# Neural-network predictions for real and hypothetical materials (not calculations)

compound & symmetry & case & method & remark & result \\
\hline
Mg$_{5}$AuGa$_{4}$ & P4/mmm, #123 & - & ML-r²SCAN & - & E$_{f}$ -0.21 eV/atom \\
amorphous silicon yttrium oxynitride (Y/(Si+Y) = 0.39, N/(N+O) = 0.2) & - & - & ML-r²SCAN & a learned potential made the glass & predicted band gap E$_{g}$ including band-tail states 3.79 eV \\
LaZr electrode on HfO$_{2}$ & - & - & ML-r²SCAN & a learned potential made the glass & unrelaxed interfacial separation energy per unit area 3.02 J m-2 \\
Sr2Fe4NiP8O27 & Pmn21 & - & ML-r2SCAN+U & - & G-modulus 41.8 GPa \\
Pb$_{2}$SnCl$_{8}$ & C2/m, #12 & - & ML-HSE06 & - & predicted electronic band gap 3.49 eV \\
Cs2Y4Hf3Tl2Ag4Se16 & P-1 & - & ML-r2SCAN+rVV10 & - & effective mass of holes 0.78 m₀ \\
(101)-oriented calcium trisulfide surface & P$\bar{4}$2$_{1}$m, #113 & from the bulk band edges & ML-HSE06 & - & valence band maximum below the vacuum level 5.55 eV \\
Ag$_{2}$CaSn$_{2}$Te$_{4}$ & R$\bar{3}$m, #166 & - & ML-r²SCAN & - & E$_{f}$ -0.54 eV/atom \\
Hf$_{2}$N$_{2}$S(0001) (P$\bar{3}$m1)/InSe(0001) (P$\bar{6}$m2) junction & - & - & ML-r2SCAN+rVV10 & this method failed a lab check & W$_{sep}$ 0.28 J m-2 \\
(110)-oriented NiAuGa surface & Cmcm, #63 & - & ML-RPBE & - & RPBE adsorption energy of H -0.02 eV \\
Y$_{3}$RuRh$_{2}$ & P4/mmm, #123 & - & ML-r²SCAN & - & unscreened plasma frequency 4.76 eV \\
crystalline ScSnN2 on amorphous HfO2 & - & - & ML-r²SCAN & a learned potential made the glass & unrelaxed interfacial separation energy per unit area 2.02 J m-2 \\
(010)-oriented Lu$_{3}$IrO surface & Cmcm, #63 & - & ML-r²SCAN & - & work function Φ 3.26 eV \\
Lu3Sc5Cu3Ir3Rh2 & Imma & - & ML-r²SCAN & - & bulk modulus 127 GPa \\
LiFe$_{4}$Pt$_{3}$ & Pmmm, #47 & - & ML-r²SCAN & - & G-modulus 73 GPa \\
PtIn$_{2}$(111) (Fm$\bar{3}$m)/GaN(10$\bar{1}$0) (P6$_{3}$mc) & - & - & ML-r2SCAN+rVV10 with HSE06 band edges & this method failed a lab check & n-type Schottky barrier 1.42 eV \\